At the ML-r2SCAN level, monoclinic Be₃ZnSiS₆ in P2₁/m shows a ΔEf of -1.0 eV/atom.